Rb6CdBr4F4 (R-3) | ML-r2SCAN+rVV10 | hole mass: 16.2 m_e